These calculated values have been blurred a little, so none is exact

{"formula": "rhombohedral LaAlO3", "sg": "R-3c", "case": "Ca on La's site next to Si on Al's site", "xc": "approximate HSE06 hybrid DFT", "binding energy of the complex for EF at midgap (energy released on pairing) [eV]": 0.36}
{"formula": "4H-SiC", "case": "titanium replacing silicon paired with hydrogen in an interstitial position (Ti_Si–Hᵢ)", "xc": "approximate HSE06 hybrid DFT", "binding energy of the complex for EF at the VBM (energy released on pairing) [eV]": 1.32}
{"formula": "HfZrO4", "sg": "Pc", "case": "F on O's site next to La on Zr's site, an ordered alloy", "xc": "approximate HSE06 hybrid DFT", "binding energy of the complex for neutral pair from neutral constituents (energy released on pairing) [eV]": 4.71}
{"formula": "wurtzite AlN", "sg": "P63mc", "case": "Ca on Al's site next to Hf on Al's site", "xc": "approximate HSE06 hybrid DFT", "binding energy of the complex for EF at the CBM (energy released on pairing) [eV]": 0.01}
{"formula": "C", "sg": "Fd3̄m", "case": "Clᵢ diffusion, diamond-cubic, charge state -1", "xc": "approximate r2SCAN meta-GGA", "remark": "The program warned of excitonic_instability at the lowest form or on the highest hop, so an electronic state may not be the lowest; At the highest saddle the closed shell isn't the lowest electronic state; If the spin changes on the way, to 2 unpaired electrons, the barrier in r2SCAN could be as low as 2.56 eV; If the spin changes on the way, to 2 unpaired electrons, the barrier in HSE06 could be as low as 2.89 eV", "3D migration barrier [eV]": 2.79}
{"formula": "TaC", "sg": "Fm3̄m", "case": "diffusion of the Ag_Ta-V_Ta complex, rock-salt", "xc": "approximate r2SCAN meta-GGA", "remark": "The lowest form has the vacancy as far from the guest as the definition allows, so they may repel, and be kept together only by the definition", "3D migration barrier [eV]": 4.39}
{"formula": "bixbyite In₂O₃", "sg": "Ia3̄", "case": "tin replacing indium paired with the indium vacancy (Sn_In–V_In)", "xc": "approximate HSE06 hybrid DFT", "remark": "the host may rearrange around Sn_In–v_In(+1)", "binding energy of the complex for Sn_In• + V_In× -> (Sn_In-V_In)• (energy released on pairing) [eV]": 0.46}
{"formula": "InP", "sg": "F4̄3m", "case": "Feᵢ diffusion, zinc-blende, charge state +2, unpaired electrons: 4", "xc": "approximate r2SCAN meta-GGA", "3D migration barrier [eV]": 1.21}
{"formula": "wurtzite GaN", "sg": "P63mc", "case": "Be on Ga's site next to a vacancy of Ga", "xc": "approximate HSE06 hybrid DFT", "remark": "Be_Ga–v_Ga(0) can rearrange into a lower defect; Be_Ga–v_Ga can rearrange into a lower defect", "binding energy of the complex for neutral pair from neutral constituents (energy released on pairing) [eV]": 0.66}
{"formula": "Si₃N₄", "sg": "P6₃/m", "case": "diffusion of the C_N-V_N complex, β-phase, charge state 0", "xc": "approximate r2SCAN meta-GGA", "remark": "In r2SCAN a form with the empty site further from the guest, or the host further rearranged, lies up to 0.4 eV below the lowest compact form; The program warned of excitonic_instability at the lowest form or on the highest hop, so an electronic state may not be the lowest; At the highest saddle the closed shell isn't the lowest electronic state", "energy barrier for migration in at least the [0 0 1] direction [eV]": 5.4}
{"formula": "ferroelectric orthorhombic HfO₂", "case": "tantalum replacing hafnium paired with hydrogen in an interstitial position (Ta_Hf–Hᵢ)", "xc": "approximate HSE06 hybrid DFT", "(2-/3-) CTL above the VBM [eV]": 5.28}
{"formula": "zinc blende BAs", "case": "silicon replacing arsenic paired with the boron vacancy (Si_As–V_B)", "xc": "approximate HSE06 hybrid DFT", "remark": "at or just beyond a band edge in HSE06", "(+/0) CTL above the VBM [eV]": -0.52}
{"formula": "InGaZnO4", "sg": "P2/m", "case": "Sn on Ga's site next to W on In's site, an ordered alloy", "xc": "approximate HSE06 hybrid DFT", "remark": "Sn_Ga–W_In(+2) can rearrange into a lower defect", "binding energy of the complex for Sn_Ga• + W_In• -> (Sn_Ga-W_In)•• (energy released on pairing) [eV]": 0.06}
{"formula": "periclase (MgO)", "case": "boron replacing magnesium paired with scandium replacing magnesium (B_Mg–Sc_Mg)", "xc": "approximate HSE06 hybrid DFT", "binding energy of the complex for neutral pair from neutral constituents (energy released on pairing) [eV]": 0.8}
{"formula": "corundum (Al₂O₃)", "case": "carbon replacing aluminum paired with the aluminum vacancy (C_Al–V_Al)", "xc": "approximate HSE06 hybrid DFT", "remark": "C_Al–v_Al(-3) may not be converged; v_Al can rearrange into a lower defect", "binding energy of the complex for C_Al× + V_Al′′′ -> (C_Al-V_Al)′′′ (energy released on pairing) [eV]": 1.27}
{"formula": "quartz (SiO₂)", "sg": "P3₂21", "case": "aluminum replacing silicon paired with fluorine replacing oxygen (Al_Si–F_O)", "xc": "approximate HSE06 hybrid DFT", "(0/2-) CTL below the CBM [eV]": 1.26}
{"formula": "wurtzite ZnO", "sg": "P6₃mc", "case": "silver replacing zinc paired with lithium replacing zinc (Ag_Zn–Li_Zn)", "xc": "approximate HSE06 hybrid DFT", "(-/2-) CTL above the VBM [eV]": 2.13}
{"formula": "2H-WSe₂", "case": "selenium vacancy paired with the selenium vacancy (V_Se–V_Se)", "xc": "approximate HSE06 hybrid DFT", "remark": "at or just beyond a band edge in HSE06", "(-/2-) CTL below the CBM [eV]": -0.01}
{"formula": "β-Ga₂O₃", "sg": "C2/m", "case": "fluorine replacing oxygen paired with the gallium vacancy (F_O–V_Ga)", "xc": "approximate HSE06 hybrid DFT", "remark": "v_Ga can rearrange into a lower defect", "binding energy of the complex for F_O• + V_Ga′′′ -> (F_O-V_Ga)′′ (energy released on pairing) [eV]": 1.96}
{"formula": "2H-MoS2", "sg": "P63/mmc", "case": "C on S's site next to Cl on S's site", "xc": "approximate HSE06 hybrid DFT", "(0/-) CTL above the VBM [eV]": 0.92}
{"formula": "fluorite CaF₂", "case": "sodium replacing calcium paired with yttrium replacing calcium (Na_Ca–Y_Ca)", "xc": "approximate HSE06 hybrid DFT", "binding energy of the complex for Na_Ca× + Y_Ca• -> (Na_Ca-Y_Ca)• (energy released on pairing) [eV]": 0.43}
{"formula": "2H-WS2", "sg": "P63/mmc", "case": "Nb on W's site next to a vacancy of W", "xc": "approximate HSE06 hybrid DFT", "remark": "Nb_W–v_W(-3) may not be converged; v_W(-3) may not be converged", "binding energy of the complex for EF at the CBM (energy released on pairing) [eV]": -0.68}
{"formula": "monoclinic ZrO₂", "case": "chlorine replacing oxygen paired with niobium replacing zirconium (Cl_O–Nb_Zr)", "xc": "approximate HSE06 hybrid DFT", "remark": "the host may rearrange around Cl_O(+3)", "binding energy of the complex for Fermi level at the host's own trapped hole's level (energy released on pairing) [eV]": -0.33}
{"formula": "diamond cubic Si", "case": "substitutional carbon dopant paired with a substitutional sulfur dopant (C_Si–S_Si)", "xc": "approximate HSE06 hybrid DFT", "(+/0) CTL above the VBM [eV]": 0.34}